# Predictions of a model fitted to DFT for materials that may not exist

ML-r²SCAN with HSE06 band edges predicts that the Mo_V defect in Mg2V2O7 (magnesium pyrovanadate) [#14] (growth conditions most conducive to defect formation) (remark: further charges may be stable) has a formation energy with the Fermi level at midgap of -0.44 eV.

ML-r²SCAN gives the W5Si3–Si(111) interface, with S segregated at the interface an interface energy E_int of 1.14 J/m^2.

ML-r²SCAN with hybrid band edges gives the amorphous Ti0.7Ga0.3O1.85/SiGe3 heterojunction (remark: a learned potential made the glass; this method failed a lab check) a conduction band offset (insulator relative to the semiconductor) of 0.91 eV.

ML-r²SCAN+rVV10 gives a ScSb2(100) slab [#62] a surface energy per unit area of 0.83 J/m^2.

ML-r²SCAN+rVV10 gives Rb5Ga5Sn2Ge3As10 [#9] (temperature: 300) an isotopically pure average lattice thermal conductivity at 300 K (r2SCAN, BTE) of 0.90 W/(m K).

ML-r²SCAN predicts that ZrFe4Pd3Pt3 [#121] has a plasma frequency of 3.65 eV.

ML-r²SCAN+U gives Ac4U2FeBO13 [#14] a shear modulus G of 53 GPa.

ML-HSE06 gives the Si_Ga defect in GaN (gallium nitride) [#186] (remark: further charges may be stable) a charge-state transition level (1+/0) referenced to the VBM of 3.19 eV.

ML-r²SCAN+rVV10 and PBEsol+U gives Si2GeSbS6 [P1] a static k value of 14.0.

ML-HSE06 gives Cd(VO)2(AsO4)2 [#14] a predicted bandgap of 3.52 eV.

ML-r²SCAN+rVV10 with HSE06 band edges predicts that Sb on Sn's site in Cd2SnSiAs4 [I-4] (remark: further charges may be stable) has a charge-state transition level (1+/0) referenced to the VBM of 0.89 eV.

ML-r²SCAN with HSE06 band edges gives the VNi3–Si(111) interface, with In segregated at the interface (remark: this method failed a lab check) an n-type barrier height of 0.57 eV.